Surrogate-model predictions

Within ML-estimated HSE06, one Si atom in place of a host Hf atom and a single Hf atom replacing O side by side in monoclinic HfO2 is found to have a binding energy of the pair in charge state +4 of 3.09 eV.